Output of a DFT surrogate for possibly hypothetical materials (not first-principles results)

| Compound | Space group | Case | Theory | Remark | Result |
|---|---|---|---|---|---|
| amorphous As19Ge13Si13Se36S19 | - | - | ML-r2SCAN+D3 | a learned potential made the glass | formation energy -0.24 eV/atom |
| high-temperature hexagonal BaAl2O4(10-10) deposited on tetragonal BaS3(001) | - | - | ML-r2SCAN+rVV10 with HSE06 band edges | - | valence offset (film less substrate) -1.70 eV |
| melt-quenched amorphous S-Ge-Si (22 at.% Ge and 8 at.% Si, balance S) | - | - | an ML model of a learned potential | - | density 2.10 g/cm³ |
| LiPO3 (lithium metaphosphate) | C2/c | - | ML-DFT (r2SCAN) | - | mean lattice thermal conductivity with one isotope of each element at 300 K by the Boltzmann equation in r2SCAN 2.53 W/(m K) |
| Cu(Hf) alloy at 650 K | - | - | ML-DFT (r2SCAN) | - | free energy of segregation to grain boundaries -0.84 eV |
| Ag3BiCa2O6 | C2/m | - | ML-DFT (r2SCAN) | without LO-TO splitting | top optical phonon 586 cm⁻¹ |
| CaTiO3(100) covered by Ga(010) | - | - | ML-r2SCAN+rVV10 with HSE06 band edges | - | electron barrier 0.10 eV |
| cubic ZnGa2O4(110) deposited on chalcopyrite AgAlTe2(110) | - | - | ML-r2SCAN+rVV10 with HSE06 band edges | - | valence offset (film less substrate) -3.02 eV |
| LiGaTe2 (lithium gallium ditelluride) | Cm | (010) surface | ML-DFT (r2SCAN) | - | surface energy 0.30 J/m² |
| C5H6BrNb3O2 | P2_12_12_1 | - | ML-r2SCAN+rVV10 | - | predicted band gap 1.19 eV |
| MgHf2Li2 | P4/mbm | (100) surface | ML-DFT (r2SCAN) | - | surface energy 1.10 J/m² |
| Ca2ZnMoO6 | P63mc | - | ML-DD-RSH-CAM with spin-orbit coupling | - | predicted band gap 4.74 eV |
| RbPbI3 (rubidium triiodoplumbate) | Pm | - | ML-r2SCAN+rVV10 | - | shear modulus 6.1 GPa |
| melt-quenched amorphous In-doped B2O3 (16 cation % In) | - | - | ML-r2SCAN+rVV10 | a learned potential made the glass | formation energy -2.41 eV/atom |
| Sr2Mn3O8 | C2/m | (100) surface, from the bulk band edges | ML-r2SCAN+U | - | ionization potential 2.34 eV |
| Mg3Al3Cu5GePd12 | Pmmm | - | ML-DFT (r2SCAN) | - | energy of formation -0.57 eV per atom |
| Mn6BeVTe8 | P-43m | (100) surface | ML-r2SCAN+rVV10 | - | ionization potential 5.17 eV |
| Ru contact to c-BN(110) | - | - | ML-r2SCAN with HSE06 band edges | this method failed a lab check | electron barrier 3.19 eV |
| orthorhombic perovskite ScVO3 | - | - | ML-r2SCAN+U | - | mean electron mass 4.6 electron masses |
| K2Pd3O4 | Fddd | - | ML-DFT (r2SCAN) | - | shear modulus 18.2 GPa |
| Na3BaSr2BiSb2 | Amm2 | (122) surface | ML-r2SCAN+rVV10 | - | surface energy 0.66 J/m² |
| La3NiGa2 | Pnma | - | ML-DFT (r2SCAN) | - | predicted band gap 0.00 eV |
| Cs20As4PoS15F8 | Cm | at T = 300 K | ML-DFT (r2SCAN) | - | isotopically pure lattice thermal conductivity 0.305 W/(m K) |
| hexagonal La10Si8O3(10-10)/rhombohedral RbLaS2(10-14) interface | - | - | ML-r2SCAN+rVV10 | this method failed a lab check | work of separation 0.83 J/m² |
| CoLuTeO6 | P312 | - | ML-r2SCAN+U | - | static permittivity 12.0 |
| Ti5Si3 contact to CdS(10-10) | - | - | ML-r2SCAN with HSE06 band edges | this method failed a lab check | electron barrier 0.07 eV |
| Cmcm BaPd(010) on F-43m InP(111)A, fit 2 | - | - | ML-r2SCAN+rVV10 with HSE06 band edges | this method failed a lab check | electron barrier 0.40 eV |
| LiMg4RhF12 | P21 | - | ML-DD-RSH-CAM with spin-orbit coupling | - | predicted band gap 8.31 eV |
| Bi6Ti3MoO18 | P1 | point defect V(O), in the growth limit that most favours this defect | ML-r2SCAN with HSE06 band edges | further charges may be stable | formation energy with Fermi level in mid gap -0.46 eV |
| NaPbB5O9 | P21/c | Tl on Pb's site | ML-hybrid DFT (HSE06) | further charges may be stable | transition level above valence band (0/-1) 1.86 eV |
| SiO2 (silicon(IV) oxide) | C2/c | point defect S(O) | ML-r2SCAN with HSE06 band edges | further charges may be stable | transition level above valence band (+1/0) 1.47 eV |
| Nb3N5 | Cmcm | Zr on Nb's site | ML-hybrid DFT (HSE06) | further charges may be stable | transition level above valence band (0/-1) 0.18 eV |